compound; space group; theory; maximum shear piezoelectric response d_shear [pC/N]
rhombohedral In2Ca2O5; R3m, rhombohedral; ML-DFT (r2SCAN); 8.9